# Properties predicted by machine learning for known or invented materials (not calculations)

1. film of Sc₀.₈In₀.₂O₁.₅ on GaN: ML-r2SCAN with hybrid band edges (remark: a learned potential made the glass; this method failed a lab check) conduction band discontinuity (barrier for electrons) 0.7 eV
2. Pm-3m LaCd(110) on Fm-3m HfO2(111): ML-r2SCAN+rVV10 (remark: this method failed a lab check) ideal work of separation 1.3 J m-2
3. Ca₂FeRhO₅ (Cmc2₁): ML-HSE06 predicted band-gap energy 2.8 eV
4. SrZrSe₃ (Pnma): ML-r2SCAN and r2SCAN+rVV10 high-frequency dielectric constant ε_∞ 9